| compound | space group | system | functional | remark | result |
|---|---|---|---|---|---|
| Cu₄Fe₁₀Al₅Mn₂Zr₂ | No. 65 | - | ML-r2SCAN meta-GGA | - | modulus of elasticity in shear 68 GPa |
| amorphous potassium-arsenic-antimony-phosphorus (25 at.% K, 58 at.% As, 11 at.% Sb and 6 at.% P) | - | - | ML-r²SCAN with HSE06's shift | a learned potential made the glass; this method failed a lab check | predicted E_Tauc 1.20 eV |
| SnY₄SbSe₂ | No. 10 | - | ML-r²SCAN+rVV10 | - | modulus of elasticity in shear 43.5 GPa |
| K2SO2 | P21 | - | ML-r²SCAN+rVV10 | - | formation energy per atom -1.65 eV/atom |
| Fm-3m La(111) on C2/m Al2O3(100) | - | - | ML-r²SCAN+rVV10 with HSE06 band edges | this method failed a lab check | n-type barrier height 1.29 eV |
| KSr3Br7 | Cmcm | - | ML-HSE06 hybrid DFT | - | predicted band gap 5.37 eV |
| Eu₂CN₂Br₂ | No. 12 | - | ML-HSE06 hybrid DFT | - | ion-clamped dielectric constant 3.55 |
| Lu3Eu2 | P-3m1 | (0001) surface | ML-r²SCAN+D4 | - | specific surface energy 0.78 J/m² |
| Ba-Ag compound Ba₅Ag | No. 12 | - | ML-r2SCAN meta-GGA | - | modulus of elasticity in shear 6.0 GPa |
| GaSb–InAsSb (25% Sb) heterointerface on a (001) InP substrate | - | - | ML-HSE06 with spin–orbit coupling | this method failed a lab check | VBO (GaSb relative to InAs₀.₇₅Sb₀.₂₅) 0.36 eV |
| Sn5PoTe4 | R3m | Sb on Te's site | ML-DD-RSH-CAM | further charges may be stable | donor level (+/0) above E_v 0.01 eV |
| Cs₃Rb₂PuO₆ (cesium rubidium plutonium oxide) | No. 12 | - | ML-r2SCAN meta-GGA | - | predicted band gap 2.13 eV |
| a-Si₃₂.₈Na₁O₆₆.₂ | - | - | ML-r²SCAN+rVV10 | a learned potential made the glass | ΔE_form -2.97 eV/atom |
| amorphous indium-germanium-selenium (15 at.% In, 16 at.% Ge and 69 at.% Se) | - | - | ML-r2SCAN meta-GGA | a learned potential made the glass | static relative permittivity 11.8 |
| TlBi₂Te (thallium bismuth telluride) | No. 123 | - | ML-r²SCAN+rVV10 | - | formation energy per atom -0.09 eV/atom |
| B₀.₇Ti₀.₃O₁.₆₅–ML WSe₂ interface | - | - | ML-r²SCAN with hybrid band edges | a learned potential made the glass; this method failed a lab check | conduction band offset (CBO, B₀.₇Ti₀.₃O₁.₆₅ relative to WSe₂) 0.54 eV |